Task: estimate the ML-r2SCAN meta-GGA result for non-crystalline Fe$_{68}$Ga$_{17}$Zr$_{15}$ (remark: a learned potential made the glass).
Answer: formation energy -0.02 eV/atom

Task: estimate the ML-r2SCAN+U result for TiMnCaSrO$_{6}$ in P4mm, no. 99.
Answer: bulk modulus 188 GPa

Q: What does ML-r2SCAN meta-GGA give for Mo$_{3}$Au in P4/mmm, no. 123?
A: The energy of formation is 0.12 eV/atom.

Task: estimate the ML-HSE06 hybrid DFT result for barium indium oxide in Pnma, no. 62.
Answer: predicted band gap 2.22 eV

Task: estimate the ML-HSE06 hybrid DFT result for a Ta$_{\mathrm{O}}$ center in Ga$_{3}$YO$_{6}$ in P4$_{2}$/nmc, no. 137 (remark: further charges may be stable).
Answer: transition level above valence band (0/-1) 4.00 eV

Task: estimate the ML-r2SCAN with HSE06 band edges result for P on O's site in C12H12N2O8U in P-1 (remark: further charges may be stable).
Answer: transition level above valence band (+1/0) 1.88 eV

Task: estimate the ML-r2SCAN meta-GGA result for AgRh$_{2}$La$_{2}$Ge$_{3}$ in Amm2, no. 38.
Answer: predicted band gap 0.00 eV

Q: What does an ML model of a dielectric-dependent hybrid + spin-orbit coupling give for the NaTa$_{0.75}$Nb$_{0.25}$O$_{3}$/Ba$_{0.5}$Ca$_{0.5}$Sn$_{0.75}$Ge$_{0.25}$O$_{3}$ heterojunction grown on NdGaO$_{3}$(001) (remark: this method failed a lab check)?
A: The electron barrier from the first layer into the second is -0.22 eV.

Q: What does ML-r2SCAN+rVV10 give for C$_{16}$H$_{11}$BrO$_{3}$ in P$\bar{1}$, no. 2?
A: The mean electron mass is 7.4 m_e.

Q: What does ML-r2SCAN meta-GGA give for WHf$_{6}$K$_{3}$N$_{11}$ in P$\bar{1}$, no. 2?
A: The predicted band gap is 1.96 eV.

Task: estimate the ML-RPBE result for the (22-41) surface of Zr3In3Al2 in P-62m.
Answer: adsorption energy of Cl by RPBE -2.03 eV

Q: What does ML-HSE06 hybrid DFT give for Cs2TlMgBr3Cl3 in I4/mmm?
A: The predicted band gap is 0.24 eV.

Task: estimate the ML model of a dielectric-dependent hybrid + spin-orbit coupling result for the LaLuO$_{3}$/KTa$_{0.5}$Nb$_{0.5}$O$_{3}$ heterojunction grown on KTa$_{0.75}$Nb$_{0.25}$O$_{3}$(001) (remark: this method failed a lab check).
Answer: electron barrier from the first layer into the second -3.65 eV

Task: estimate the ML-HSE06 + spin-orbit coupling result for the Al$_{0.9375}$Ga$_{0.0625}$As$_{0.1875}$Sb$_{0.8125}$/InAs heterojunction grown on GaAs$_{0.0625}$Sb$_{0.9375}$(001) (remark: this method failed a lab check).
Answer: electron barrier from the first layer into the second -1.30 eV

Task: estimate the ML-r2SCAN meta-GGA result for a ($\bar{1}$11)-oriented Ag$_{3}$In$_{7}$Mg$_{3}$Se$_{13}$S$_{2}$ surface in P1, no. 1.
Answer: surface energy 0.45 J/m2

Q: What does an ML model of a dielectric-dependent hybrid + spin-orbit coupling give for the β-(In$_{0.125}$Ga$_{0.875}$)$_{2}$O$_{3}$/β-AlIn$_{0.25}$Ga$_{0.75}$O$_{3}$ heterojunction grown on β-Al$_{1.5}$In$_{0.25}$Ga$_{0.25}$O$_{3}$(010) (remark: this method failed a lab check)?
A: The hole barrier from the first layer into the second is 0.07 eV.

Task: estimate the ML-r2SCAN meta-GGA result for the Ti_Ga + Ga_Ti antisite pair in GaTi$_{4}$C$_{2}$ in R$\bar{3}$m, no. 166 (charge: 0).
Answer: energy to exchange two nearby atoms 3.60 eV

Q: What does ML-DD-RSH-CAM give for a H$_{\mathrm{i}}$ center in Cu$_{2}$SrO$_{2}$ in I4$_{1}$/amd, no. 141 (remark: further charges may be stable)?
A: The transition level above valence band (0/-1) is 2.91 eV.

Task: estimate the ML-r2SCAN+rVV10 result for a (221)-oriented AgNaRbP surface in P2$_{1}$/m, no. 11.
Answer: ionization energy 2.66 eV

Q: What does ML-r2SCAN+U give for Cu3Cr2TiO6 in P-1?
A: The mean electron mass is 2.06 m_e.

Q: What does ML-r2SCAN meta-GGA give for Al$_{0.56}$Hf$_{0.44}$O$_{1.15}$N$_{0.38}$ glass (remark: a learned potential made the glass)?
A: The static dielectric constant is 14.7.

Task: estimate the ML-r2SCAN+rVV10 result for the (001) surface of RbDyHgTe3 in Cmcm (remark: 4f levels left out).
Answer: ionization energy 4.83 eV

Q: What does ML-r2SCAN meta-GGA give for Al$_{5}$Cu$_{4}$Sr$_{2}$ in Fmmm, no. 69?
A: The shear modulus is 45.0 GPa.

Q: What does ML-r2SCAN with HSE06's shift give for La$_{2}$O$_{3}$-SiO$_{2}$-HfO$_{2}$ glass (27.5 mol% HfO$_{2}$ and 25 mol% La$_{2}$O$_{3}$, balance SiO$_{2}$) (remark: a learned potential made the glass; this method failed a lab check)?
A: The predicted Tauc gap is 6.03 eV.

Task: estimate the ML-r2SCAN meta-GGA result for the (01-12) surface of Ge3MoN4 in R-3m.
Answer: surface energy 0.82 J/m2

Q: What does ML-r2SCAN with hybrid band edges give for the a-Mg$_{0.6}$Hf$_{0.4}$O$_{1.4}$–GaN interface (remark: a learned potential made the glass; this method failed a lab check)?
A: The electron barrier is 1.58 eV.

Q: What does ML-r2SCAN+D3 give for Te$_{50}$As$_{23}$Ge$_{16}$Ga$_{11}$ glass (remark: a learned potential made the glass)?
A: The formation energy is 0.00 eV/atom.

Q: What does ML-HSE06 + spin-orbit coupling give for the GaAs/ZnS$_{0.5}$Se$_{0.25}$Te$_{0.25}$ heterojunction grown on AlAs(001) (remark: this method failed a lab check)?
A: The hole barrier from the first layer into the second is 0.66 eV.

Q: What does ML-r2SCAN+rVV10 with HSE06 band edges give for monolayer WS2 on HfN(100) (remark: this method failed a lab check)?
A: The electron barrier is 0.29 eV.

Task: estimate the ML-r2SCAN+rVV10 with HSE06 band edges result for LiAlO$_{2}$(100) with a La(111) overlayer.
Answer: electron barrier 1.31 eV

Task: estimate the ML-r2SCAN+rVV10 result for a (112)-oriented Ba$_{5}$Ge$_{2}$Te$_{2}$ surface in Cmce, no. 64.
Answer: surface energy 0.58 J/m2

Task: estimate the ML-r2SCAN with HSE06's shift result for amorphous Hf45Cr30Ge25 oxide (remark: a learned potential made the glass; this method failed a lab check).
Answer: predicted Tauc gap 3.94 eV